Estimated by a model fitted to DFT

When the L12-ordered CuAu3(100)/rhombohedral RbErO2(0001) interface is calculated with ML-estimated r²SCAN+rVV10 (remark: this method failed a lab check: work of separation), the work of separation is 0.48 J/m².

We ran ML-estimated r²SCAN+rVV10 on P63/mmc Ta3AlC2(0001) on I4/mcm TlSe(100) (remark: this method failed a lab check: work of separation) and found that its work of separation is 2.43 J/m².

We ran ML-estimated r²SCAN+rVV10 on the L12 ScRh3(111)/cubic LaRh2(111) interface and found that its work of separation is 3.56 J/m².

When the 3C-Ag(110)/tetragonal MoB(001) interface is calculated with ML-estimated r²SCAN+rVV10, the work of separation is 2.25 J/m².

We ran ML-estimated r²SCAN+rVV10 on the cubic TmAu(110)/orthorhombic Cr3C2(001) interface and found that its work of separation is 3.18 J/m².

When the cubic LaZn(111)/hexagonal TaB2(0001) interface is calculated with ML-estimated r²SCAN+rVV10, the work of separation is 3.5 J/m².

We ran ML-estimated r²SCAN+rVV10 on the tetragonal CuMnAs(001)/cubic C(100) interface (remark: this method failed a lab check: work of separation) and found that its work of separation is 4.55 J/m².

We ran ML-estimated r²SCAN+rVV10 on the cubic Cs2TeCl6(110)/orthorhombic BaMgF4(010) interface and found that its work of separation is 0.17 J/m².

When the tetragonal Cr5B3(101)/tetragonal Ta2Ni(101) interface is calculated with ML-estimated r²SCAN+rVV10, the work of separation is 5.77 J/m².

When the cubic Laves phase LuIr2(100)/SiO2(100) (I-42d) interface is calculated with ML-estimated r²SCAN+rVV10 (remark: this method failed a lab check: work of separation), the work of separation is 2.45 J/m².

When the 3C-Ag(111)/B2 HoHg(100) interface is calculated with ML-estimated r²SCAN+rVV10, the work of separation is 2.35 J/m².

We ran ML-estimated r²SCAN+rVV10 on the fluorite-type PtIn2(111)/rhombohedral SmSI(0001) interface (remark: this method failed a lab check: work of separation) and found that its work of separation is 0.38 J/m².

When Im-3m Na(110) on P-3m1 Er2O2Se(0001) is calculated with ML-estimated r²SCAN+rVV10 (remark: this method failed a lab check: work of separation), the work of separation is 0.76 J/m².

When the cubic K2SnCl6(110)/trirutile-type Bi2MgO6(110) interface is calculated with ML-estimated r²SCAN+rVV10, the work of separation is 0.4 J/m².

When the t-ZrO2(001)/rhombohedral ZnGeO3(0001) interface is calculated with ML-estimated r²SCAN+rVV10, the work of separation is 0.77 J/m².

We ran ML-estimated r²SCAN+rVV10 on the antifluorite Rh2P(110)/face-centered cubic Al(100) interface and found that its work of separation is 3.3 J/m².

We ran ML-estimated r²SCAN+rVV10 on the cubic CoSi(110)/face-centered cubic Pd(111) interface and found that its work of separation is 4.08 J/m².

We ran ML-estimated r²SCAN+rVV10 on P213 CoSi(111) on P63mc ZnO(10-10) (remark: this method failed a lab check: work of separation) and found that its work of separation is 2.14 J/m².

We ran ML-estimated r²SCAN+rVV10 on the tetragonal TiAlN2(001) [rock salt (100)]/cubic ZnGa2O4(100) interface (remark: this method failed a lab check: work of separation) and found that its work of separation is 3.22 J/m².

When the α-Ti3SiC2(0001)/tetragonal Pt2Si(100) interface is calculated with ML-estimated r²SCAN+rVV10, the work of separation is 4.69 J/m².

We ran ML-estimated r²SCAN+rVV10 on the hexagonal TaSi2(0001)/CuAu-I-type MnPt(001) interface and found that its work of separation is 4.01 J/m².

We ran ML-estimated r²SCAN+rVV10 on the α-BaCu2Se2(101)/InSe(0001) (P63/mmc) interface and found that its work of separation is 0.27 J/m².

We ran ML-estimated r²SCAN+rVV10 on the tetragonal TaAs(103)/orthorhombic Sr2PdO3(001) interface (remark: this method failed a lab check: work of separation) and found that its work of separation is 0.61 J/m².

We ran ML-estimated r²SCAN+rVV10 on a film of AgMg(110) on HfSi(210) (FeB type) (remark: this method has passed no lab check, and failed one on pairs that react) and found that its work of separation is 2.14 J/m².